Machine-learning estimates for real and hypothetical materials (not simulated directly):

Cd2Zn2SeS4 (C2) was studied in ML-HSEsol (remark: without LO-TO splitting), where its maximum zone-center phonon frequency (no LO-TO splitting) equals 345 cm-1. Ba2Te3P6WO24 (F-43m) was studied in ML-r²SCAN+U (remark: without LO-TO splitting), where its maximum zone-center phonon frequency (no LO-TO splitting) equals 1238 cm-1. Within ML-r²SCANh, GaAuS2 (Cc) (remark: without LO-TO splitting) is found to have a maximum zone-center phonon frequency (no LO-TO splitting) of 402 cm-1. Within ML-DFT-r2SCAN, Zn3Tm4Sr3S12 (R3m) (remark: without LO-TO splitting) is found to have a maximum zone-center phonon frequency (no LO-TO splitting) of 359 cm-1. MgBaF4 (Cmc21) was studied in ML-r²SCAN+rVV10 (remark: without LO-TO splitting), where its maximum zone-center phonon frequency (no LO-TO splitting) equals 529 cm-1. Within ML-DFT-r2SCAN, Pt3Si2 (P-3m1) (remark: without LO-TO splitting) is found to have a maximum zone-center phonon frequency (no LO-TO splitting) of 379 cm-1. ZnRh2Zr (P4/mmm) was studied in ML-DFT-r2SCAN (remark: without LO-TO splitting), where its maximum zone-center phonon frequency (no LO-TO splitting) equals 224 cm-1. Within ML-r²SCAN+U+rVV10, MoCs2Cl6 (Fm-3m) (remark: without LO-TO splitting) is found to have a maximum zone-center phonon frequency (no LO-TO splitting) of 319 cm-1. Within ML-DFT-r2SCAN, Sr3NbF10 (Cmcm) (remark: without LO-TO splitting) is found to have a maximum zone-center phonon frequency (no LO-TO splitting) of 577 cm-1. Within ML-DFT-r2SCAN, orthorhombic perovskite RhGdO3 (remark: without LO-TO splitting) is found to have a maximum zone-center phonon frequency (no LO-TO splitting) of 612 cm-1. Within ML-DFT-r2SCAN, Ca2SrF6 (Immm) (remark: without LO-TO splitting) is found to have a maximum zone-center phonon frequency (no LO-TO splitting) of 386 cm-1. Ca2CuGe3P (C2/c) was studied in ML-DFT-r2SCAN (remark: without LO-TO splitting), where its maximum zone-center phonon frequency (no LO-TO splitting) equals 363 cm-1. Within ML-DFT-HSE06, SnPt2O6 (Pnma) (remark: without LO-TO splitting) is found to have a maximum zone-center phonon frequency (no LO-TO splitting) of 736 cm-1. Within ML-DFT-r2SCAN, Mo2Ga3Mg3Ca8S23 (P1) (remark: without LO-TO splitting) is found to have a maximum zone-center phonon frequency (no LO-TO splitting) of 462 cm-1. Within ML-r²SCAN+rVV10, monoclinic Ca3SiO5 (Cm) (remark: without LO-TO splitting) is found to have a maximum zone-center phonon frequency (no LO-TO splitting) of 971 cm-1. Within ML-DFT-r2SCAN, InCdBeCsF8 (Pmn21) (remark: without LO-TO splitting) is found to have a maximum zone-center phonon frequency (no LO-TO splitting) of 809 cm-1. Within ML-DFT-r2SCAN, ZnSbAsO6 (P-31c) (remark: without LO-TO splitting) is found to have a maximum zone-center phonon frequency (no LO-TO splitting) of 729 cm-1. CsSbTeH2O7 (Fdd2) was studied in ML-DFT-r2SCAN (remark: without LO-TO splitting), where its maximum zone-center phonon frequency (no LO-TO splitting) equals 3010 cm-1. TaNa3O4 (P2/c) was studied in ML-DFT-r2SCAN (remark: without LO-TO splitting), where its maximum zone-center phonon frequency (no LO-TO splitting) equals 770 cm-1. Fe2Y2O3Se2 (I4/mmm) was studied in ML-DFT-r2SCAN (remark: without LO-TO splitting), where its maximum zone-center phonon frequency (no LO-TO splitting) equals 523 cm-1. RuAg2MgF8 (P2/m) was studied in ML-DFT-r2SCAN (remark: without LO-TO splitting), where its maximum zone-center phonon frequency (no LO-TO splitting) equals 596 cm-1. ordered Mg0.2Cd0.8O (I-4) was studied in ML-DFT-r2SCAN (remark: without LO-TO splitting), where its maximum zone-center phonon frequency (no LO-TO splitting) equals 525 cm-1. Within ML-DFT-r2SCAN, Y2Nb3Cu5S10 (P-1) (remark: without LO-TO splitting) is found to have a maximum zone-center phonon frequency (no LO-TO splitting) of 401 cm-1. RbNa7Co2O6 (C2/m) was studied in ML-DFT-r2SCAN (remark: without LO-TO splitting), where its maximum zone-center phonon frequency (no LO-TO splitting) equals 655 cm-1. Within ML-r²SCAN+rVV10, C4H14F2N2O10Ta2Sn2 (P-1) (remark: without LO-TO splitting) is found to have a maximum zone-center phonon frequency (no LO-TO splitting) of 3545 cm-1. Cs2PdF6 (P-3m1) was studied in ML-DFT-r2SCAN (remark: without LO-TO splitting), where its maximum zone-center phonon frequency (no LO-TO splitting) equals 579 cm-1. Within ML-r²SCAN+rVV10, C5H12RuBrN2S (P-1) (remark: without LO-TO splitting) is found to have a maximum zone-center phonon frequency (no LO-TO splitting) of 3192 cm-1. Within ML-DFT-r2SCAN, Ba2AsO4 (I4/mmm) (remark: without LO-TO splitting) is found to have a maximum zone-center phonon frequency (no LO-TO splitting) of 523 cm-1. Within ML-DFT-r2SCAN, BeZnO2 (I-42d) (remark: without LO-TO splitting) is found to have a maximum zone-center phonon frequency (no LO-TO splitting) of 751 cm-1. Within ML-DFT-r2SCAN, Be3CdS4 (R3m) (remark: without LO-TO splitting) is found to have a maximum zone-center phonon frequency (no LO-TO splitting) of 634 cm-1. Al3GaBe2O8 (P21/c) was studied in ML-DFT-r2SCAN (remark: without LO-TO splitting), where its maximum zone-center phonon frequency (no LO-TO splitting) equals 930 cm-1. Within ML-r²SCAN+U, AuTa3O8 (C2/m) (remark: without LO-TO splitting) is found to have a maximum zone-center phonon frequency (no LO-TO splitting) of 952 cm-1.